Estimated by a model fitted to DFT

## Cmcm Ta3N5(001) on Pnma BaBr2(100)
estimated r2SCAN+rVV10 results
work of separation: 0.5 J/m²

## P63/mmc AlTi4N3(0001) on Cmcm TlI(001)
estimated r2SCAN+rVV10 results
remark: this method failed a lab check: work of separation
work of separation: 1.36 J/m²

## I4/mcm CuAl2(101) on Pnnm Pd2B(110)
estimated r2SCAN+rVV10 results
work of separation: 2.75 J/m²

## monoclinic Nb₂Se₃(101̄)/tetragonal MoSi₂(001) junction
estimated r2SCAN+rVV10 results
work of separation: 0.91 J/m²

## MnP-structured IrSi(011) with a Ce(001) overlayer
estimated r2SCAN+rVV10 results
remark: this method has passed no lab check, and failed one on pairs that react
work of separation: 3.73 J/m²

## fluorite-structured ThO₂(110) with an Al₃Sc(111) overlayer
estimated r2SCAN+rVV10 results
remark: this method failed a lab check: a work of adhesion's change between two substrates
work of separation: 0.97 J/m²

## orthorhombic W₂C(101)/hexagonal TaB₂(101̄2) junction
estimated r2SCAN+rVV10 results
work of separation: 4.77 J/m²

## I4/mmm In(101) on Fm-3m AgBr(100)
estimated r2SCAN+rVV10 results
remark: this method failed a lab check: work of separation
work of separation: 0.71 J/m²

## R-3m B6O(01-12) on Pnma NaMgF3(001)
estimated r2SCAN+rVV10 results
work of separation: 1.24 J/m²

## cubic NbRh₃(100)/cubic CaF₂(111) junction
estimated r2SCAN+rVV10 results
remark: this method failed a lab check: work of separation
work of separation: 0.72 J/m²

## Cmcm YGe3(010) on F-43m InAs(110)
estimated r2SCAN+rVV10 results
remark: this method failed a lab check: work of separation
work of separation: 1.46 J/m²

## cubic CaF₂(111)/tetragonal Sr₂ZnN₂(001) junction
estimated r2SCAN+rVV10 results
work of separation: 0.43 J/m²

## Nb(110) on Al-ended Ta2AlC(0001) (211 MAX structure)
estimated r2SCAN+rVV10 results
remark: this method has passed no lab check, and failed one on pairs that react
work of separation: 4.1 J/m²

## Cr(110) on Pt-ended PtCoO2(0001) (delafossite structure)
estimated r2SCAN+rVV10 results
remark: this method has passed no lab check, and failed one on pairs that react
work of separation: 6.51 J/m²

## cubic Ir(111)/orthorhombic ScAlN₂(010) [wurtzite (10-10)] junction
estimated r2SCAN+rVV10 results
remark: this method failed a lab check: work of separation
work of separation: 2.58 J/m²

## orthorhombic Cu₃Al(100)/orthorhombic RuAl₂(001) junction
estimated r2SCAN+rVV10 results
remark: this method failed a lab check: work of separation
work of separation: 3.65 J/m²

## Pm-3m TaIr3(100) on R-3m PdCoO2(01-15)
estimated r2SCAN+rVV10 results
work of separation: 4.17 J/m²

## cubic Nb₃Pt(110)/rhombohedral SrZrN₂(101̄4) junction
estimated r2SCAN+rVV10 results
remark: this method failed a lab check: work of separation
work of separation: 2.36 J/m²

## cubic Pd₃Sn(111)/cubic SrHg(111) junction
estimated r2SCAN+rVV10 results
work of separation: 2.13 J/m²

## I41/amd Sn(101) on Pbam Y4C5(010)
estimated r2SCAN+rVV10 results
work of separation: 2.16 J/m²

## hexagonal Be(0001)/cubic GaAs(111)A junction
estimated r2SCAN+rVV10 results
remark: this method failed a lab check: work of separation
work of separation: 1.18 J/m²

## cubic HoRh(100)/tetragonal SrS₂(001) junction
estimated r2SCAN+rVV10 results
remark: this method failed a lab check: work of separation
work of separation: 2.96 J/m²

## hexagonal NiSb(101̄0)/rhombohedral NaN₃(011̄2) junction
estimated r2SCAN+rVV10 results
remark: this method failed a lab check: work of separation
work of separation: 0.24 J/m²

## B-terminated aluminium diboride-structured NbB₂(0001) with a Ba(110) overlayer
estimated r2SCAN+rVV10 results
remark: this method has passed no lab check, and failed one on pairs that react
work of separation: 2.76 J/m²